Output of a DFT surrogate for known or invented materials (not calculations):

[ML-r²SCAN+rVV10] monolayer GeS on Ru(10-11): unrelaxed work of separation W_sep = 3.5 J/m^2
[ML-r²SCAN+rVV10] monolayer PbI2 on ZrSiTe: unrelaxed work of separation W_sep = 0.2 J/m^2
[ML-r²SCAN+rVV10] phosphorene monolayer supported on TiS2: unrelaxed work of separation W_sep = 0.3 J/m^2
[ML-r²SCAN+rVV10] Bi2Te3 monolayer supported on RuAl (110): unrelaxed work of separation W_sep = 2.3 J/m^2
[ML-r²SCAN+rVV10] monolayer MoTe2 on VN(100): unrelaxed work of separation W_sep = 0.6 J/m^2
[ML-r²SCAN+rVV10] MoTe2 monolayer supported on TiSe2: unrelaxed work of separation W_sep = 0.3 J/m^2
[ML-r²SCAN+rVV10] MoTe2 monolayer supported on VS2: unrelaxed work of separation W_sep = 0.4 J/m^2
[ML-r²SCAN+rVV10] arsenene monolayer supported on TaC (100): unrelaxed work of separation W_sep = 0.9 J/m^2
[ML-r²SCAN+rVV10] h-BN monolayer supported on Sc (10-10): unrelaxed work of separation W_sep = 1.2 J/m^2
[ML-r²SCAN+rVV10] WSSe monolayer (S side down) supported on ZrC (100): unrelaxed work of separation W_sep = 0.5 J/m^2
[ML-r²SCAN+rVV10] monolayer WSi2N4 on Ru(10-11): unrelaxed work of separation W_sep = 0.6 J/m^2
[ML-r²SCAN+rVV10] GeSe monolayer supported on Au (110): unrelaxed work of separation W_sep = 1.1 J/m^2
[ML-r²SCAN+rVV10] PbI2 monolayer supported on Zr (0001): unrelaxed work of separation W_sep = 2.9 J/m^2
[ML-r²SCAN+rVV10] monolayer α-In2Se3 (tetrahedral In down) on Sb(0001): unrelaxed work of separation W_sep = 0.2 J/m^2
[ML-r²SCAN+rVV10] α-In2Se3 monolayer (tetrahedral In down) supported on NbN (100): unrelaxed work of separation W_sep = 1.5 J/m^2
[ML-r²SCAN+rVV10] GaTe monolayer supported on Pd (111): unrelaxed work of separation W_sep = 1.4 J/m^2